Estimated by a model fitted to DFT

According to ML-estimated HSE, the $\mathrm{Cu_{i}}$–$\mathrm{Mn_{B}}$ complex in c-boron nitride has a pairing energy (Fermi level at the conduction band minimum, energy released on pairing) of 1.1 eV.
At the ML-estimated HSE level, the $\mathrm{S_{O}}$–$\mathrm{S_{O}}$ complex in rhombohedral lanthanum aluminate shows a pairing energy (neutral pair from neutral constituents, energy released on pairing) of 0.22 eV.